Properties predicted by machine learning for known or invented materials

| crystal | theory | remark | interface separation energy [J/m2] |
|---|---|---|---|
| Pt(001) bonded to Al-ended Ti2AlN(0001) | ML-r²SCAN+rVV10 | this method failed a lab check | 5.4 |
| Al(001) on OsO2(110) (rutile structure) | ML-r²SCAN+rVV10 | this method failed a lab check | 3.5 |
| Cr(110) bonded to PbWO4(001) | ML-r²SCAN+rVV10 | this method failed a lab check | 1.5 |
| Pt(001) bonded to RuB2(210) | ML-r²SCAN+rVV10 | this method failed a lab check | 4.2 |
| NiAl(110) bonded to Nb2O5(111) | ML-r²SCAN+rVV10 | this method failed a lab check | 1.0 |
| Re(0001) on SrHfO3(001) (orthorhombic perovskite structure) | ML-r²SCAN+rVV10 | this method failed a lab check | 1.7 |
| Pb(001) bonded to CaWO4(112) | ML-r²SCAN+rVV10 | this method failed a lab check | 0.3 |
| TiN(001) bonded to VN(110) | ML-r²SCAN+rVV10 | this method failed a lab check | 2.5 |
| Pb(001) on W2C(101) (ζ-Fe2N structure) | ML-r²SCAN+rVV10 | this method failed a lab check | 2.0 |
| In(101) bonded to PdCoO2(01−12) | ML-r²SCAN+rVV10 | this method failed a lab check | 1.6 |
| Rh(001) bonded to ZrN(001) | ML-r²SCAN+rVV10 | this method failed a lab check | 4.0 |
| In(101) bonded to Pd-ended PdCoO2(0001) | ML-r²SCAN+rVV10 | this method failed a lab check | 3.7 |
| Ag(001) bonded to α-cristobalite-type SiO2(001) | ML-r²SCAN+rVV10 | this method failed a lab check | 1.3 |
| Pd(111) bonded to NbB(010) | ML-r²SCAN+rVV10 | this method failed a lab check | 4.9 |
| Mg(0001) on V-ended V2AlC(0001) (211 MAX structure) | ML-r²SCAN+rVV10 | this method failed a lab check | 2.8 |
| Pt(111) on Zr-ended ZrB2(0001) (aluminium diboride structure) | ML-r²SCAN+rVV10 | this method failed a lab check | 6.0 |
| Mo(110) bonded to RuO2(100) | ML-r²SCAN+rVV10 | this method failed a lab check | 4.5 |
| Mo(110) bonded to NbSi2(11−21) | ML-r²SCAN+rVV10 | this method failed a lab check | 4.5 |
| Bi(0001) bonded to Sr-ended SrZrO3(010) | ML-r²SCAN+rVV10 | this method failed a lab check | 0.4 |
| Fe(110) bonded to V-ended V2AlC(0001) | ML-r²SCAN+rVV10 | this method failed a lab check | 5.3 |
| CuPd(110) bonded to CaO(001) | ML-r²SCAN+rVV10 | this method failed a lab check | 1.1 |
| CuZn(110) on LiNbO3(11−20) (lithium niobate structure) | ML-r²SCAN+rVV10 | this method failed a lab check | 0.8 |
| Ag(111) bonded to NiSi(011) | ML-r²SCAN+rVV10 | this method failed a lab check | 2.2 |
| Ta(110) bonded to LaAlO3(11−20) | ML-r²SCAN+rVV10 | this method failed a lab check | 2.1 |